KF(100) (Fm-3m)/BiInO3(110) (Pna2_1) was studied in ML-r²SCAN+rVV10, where its closest atomic contact across the interface equals 2.3 Å.
MgSe2(100) (Pa-3)/ScAl3N4(010) (Cm) [wurtzite (11-20)] was studied in ML-r²SCAN+rVV10, where its closest atomic contact across the interface equals 2.0 Å.